# Estimates from a network trained on simulations for materials that may not exist (not first-principles results)

Calculations on the (100) face of C2H8CdCl3N [P21/c, no. 14] with ML-r2SCAN yield a VBM depth below vacuum of 7.51 eV.
With ML-r2SCAN+rVV10, we obtain for the (110) face of Ba2LaWO6 [Cc, no. 9] a VBM depth below vacuum of 2.24 eV.
Calculations on the (001) face of Y2Te3 [Fddd, no. 70] with ML-r2SCAN yield a VBM depth below vacuum of 5.22 eV.
With ML-r2SCAN, we obtain for the (101) surface of BeSn4S9 [P42/mnm] a VBM depth below vacuum of 6.27 eV.